trigonal BiSnS₃ (#162) (for T = 300 K) was studied in ML-r2SCAN+rVV10, where its κ_L at 100 nm grain size equals 1.5 W/m-K. rhombohedral Sr₂In₃CrS₈ (#166) (for T = 300 K) was studied in ML-r2SCAN, where its κ_L at 100 nm grain size equals 1.9 W/m-K.